{"formula": "a-HfSiO4–TiSi interface", "xc": "ML-r2SCAN", "remark": "a learned potential made the glass; this method failed a lab check", "WF_eff [eV]": 4.05}